Output of a DFT surrogate for possibly hypothetical materials.

TiN(001) on In2O3(0001) (corundum structure) by ML-r2SCAN+rVV10 (remark: this method failed a lab check) → work of separation (WoS) 1.30 J/m2
(321)-oriented SnSi23 surface (Pm-3n, #223) by ML-DFT-r2SCAN → surface energy σ 1.26 J/m2
Cs6Ti5Ag9Bi15S40 (R-3m, #166) by ML-DFT-HSE06 → estimated band-gap energy 1.32 eV
(10-1)-oriented Al3Ga3FeCoO12 surface (P2, #3), from the bulk band edges by ML-DFT-r2SCAN → ionization energy 6.68 eV
CsIrPbH6 (P3m1, #156) by ML-r2SCAN, quasi-harmonic to first order → average linear CTE at 300 K (r2SCAN) 22.4 ×10⁻⁶ K⁻¹
Rh(111)/WO2(100) (tugarinovite structure) interface by ML-r2SCAN+rVV10 (remark: this method failed a lab check) → work of separation (WoS) 2.28 J/m2
Ba5Sn2As6 (Pbam, #55) by ML-r2SCAN+rVV10 → hole mass 0.58 mₑ
amorphous TaYO4 gate dielectric on AlGaAs2 by ML-r2SCAN with hybrid band edges (remark: a learned potential made the glass; this method failed a lab check) → conduction band offset (barrier for electrons) 0.89 eV
Ga0.5In0.5As/Ga0.0625Al0.9375As grown on GaAs(001) by ML-HSE06 + SOC (remark: this method failed a lab check) → VBO (first layer − the second layer) 0.71 eV
CuZn(110)–1L-MoS2 interface by ML-r2SCAN+rVV10 with HSE06 band edges (remark: this method failed a lab check) → electron barrier height 0.47 eV
amorphous Y60Si37Co3 oxynitride with 43% N by ML-r2SCAN+rVV10 (remark: a learned potential made the glass) → ΔE_f -2.66 eV per atom
Ca3Al3NbMo2O14 (P321, #150), Ca diffusion via vacancies, ion charge: 2, path: the easiest by ML-r2SCAN on a learned potential's paths → migration barrier E_m 1.60 eV